Estimates, from a fitted model

Each compound, then its ML-estimated bandgap [electron volts]
Ba1.96Fe0.04Mg0.2B2S5.2: 2.59
CuYSSe: 2.12
Hg6P4CrCl6: 1.46
YSrSi4As7: 1.20
Na0.5Rb0.5Ag2SbSe4: 1.60
NaZnCoO3 (P-1): 1.71
SnAg2CdS4: 1.82
Zn0.8Ca0.2O: 3.50
AuCsS3: 2.14
InP4: 0.87
Na0.4Ag0.1GePb1.75S4: 2.01
FeKS2O7 (R-3m): 3.41
SnAg2CdTe3S: 0.90
VLi2I3O11: 2.56
SnZrTe3: 0.32
K0.25Cs1.75Te: 3.10
SSc2I2O11: 4.59
WRuK2O6 (P21/c): 0.97
Cu4KAsSe4: 1.59
Na0.5SnPb1.575Hg0.175S4: 1.61
Cu2K2SiS4 (P42/mcm): 2.98
Ga1.88Cu0.12S2.95: 2.61
ZnTeW2O7: 3.11
CoYb2S4: 1.58